Values estimated by a neural network for materials that may not exist (not first-principles results)

compound; space group; system; method; result
Sr2SmTaO6; P2_1/c, No. 14; at T = 300 K; ML-r2SCAN meta-GGA; isotopically pure lattice thermal conductivity 2.5 W/(m K)
Cs4CdP2; R-3m, No. 166; temperature: 300; ML-r2SCAN meta-GGA; mean lattice thermal conductivity with one isotope of each element at 300 K by the Boltzmann equation in r2SCAN 0.6 W/(m K)
K3AgS2; R-3c, No. 167; temperature: 300; ML-r2SCAN meta-GGA; mean lattice thermal conductivity with one isotope of each element at 300 K by the Boltzmann equation in r2SCAN 1.6 W/(m K)
NiCr2O4; Imma, No. 74; at T = 300 K; ML-r²SCAN+U; isotopically pure lattice thermal conductivity 36 W/(m K)
double perovskite Sr2CaMoO6; -; -; ML-r2SCAN meta-GGA; mean lattice thermal conductivity with one isotope of each element at 300 K by the Boltzmann equation in r2SCAN 2.5 W/(m K)
Rb2Li4PuHf2Br18; P2_1/c, No. 14; at T = 300 K; ML-r²SCAN+rVV10; isotopically pure lattice thermal conductivity 0.4 W/(m K)
MgCuO2; C2/m, No. 12; at T = 300 K; ML-r2SCAN meta-GGA; isotopically pure lattice thermal conductivity 23 W/(m K)
Zn6MnO8; Fm-3m, No. 225; at T = 300 K; ML-r²SCAN+U; isotopically pure lattice thermal conductivity 6 W/(m K)
KCa(ZrO3)F; P-6c2, No. 188; at T = 300 K; ML-r2SCAN meta-GGA; isotopically pure lattice thermal conductivity 3 W/(m K)
Ca5Ga6O14; Cmc2_1, No. 36; at T = 300 K; ML-r2SCAN meta-GGA; isotopically pure lattice thermal conductivity 2.2 W/(m K)
Y2O2Se; P-3m1, No. 164; -; ML-r2SCAN meta-GGA; mean lattice thermal conductivity with one isotope of each element at 300 K by the Boltzmann equation in r2SCAN 16 W/(m K)
C5H13N3O5; P21; at 300 K; ML-r2SCAN meta-GGA; isotopically pure lattice thermal conductivity 1.4 W/(m K)